compound & functional & remark & ρ [g/cm3] \\
\hline
melt-quenched amorphous Te$_{57}$Si$_{31}$S$_{8}$Sb$_{4}$ & ML-r2SCAN+rVV10 & a learned potential made the glass & 4.22 \\
melt-quenched amorphous Y$_{2}$O$_{3}$-doped Ta$_{2}$O$_{5}$ (9 mol% Y$_{2}$O$_{3}$) & ML-r2SCAN+rVV10 & a learned potential made the glass & 7.41 \\
melt-quenched amorphous Nb$_{44}$Se$_{41}$Ge$_{15}$ & ML-r2SCAN+rVV10 & a learned potential made the glass & 6.22 \\
melt-quenched amorphous Al$_{2}$O$_{3}$-HfO$_{2}$-BaO (26.8 mol% HfO$_{2}$ and 15.7 mol% BaO, balance Al$_{2}$O$_{3}$) & ML-r2SCAN+rVV10 & a learned potential made the glass & 4.68 \\
amorphous Sn66Ga25In9 oxide & ML-r2SCAN+rVV10 & a learned potential made the glass & 6.38 \\
melt-quenched amorphous Al$_{0.47}$Hf$_{0.39}$Si$_{0.14}$O$_{1.42}$N$_{0.23}$ & ML-r2SCAN+rVV10 & a learned potential made the glass & 5.99 \\
a-Zr$_{36}$Fe$_{34}$Ga$_{30}$ & ML-r2SCAN & a learned potential made the glass & 7.14 \\
melt-quenched amorphous Zr$_{0.51}$Sn$_{0.49}$O$_{2}$ & ML-r2SCAN+rVV10 & a learned potential made the glass & 5.97 \\